Al0.48Y0.29Hf0.23O1.61 glass
functional: ML-r2SCAN+rVV10
remark: a learned potential made the glass
ρ: 5.5 g/cm3

silicon lanthanum aluminum oxynitride glass (Si0.73La0.22Al0.05O0.59N0.85)
functional: ML-r2SCAN+rVV10
remark: a learned potential made the glass
ρ: 3.9 g/cm3